A fitted model's guesses for possibly hypothetical materials.

amorphous SiO₂/HfO₂ stack with an oxide layer whose cations are 50% praseodymium and 50% tungsten
functional: ML-r2SCAN
remark: a learned potential made the glass; this method failed a lab check; the HfO2 is largely crystalline
shift in threshold voltage: -0.383 V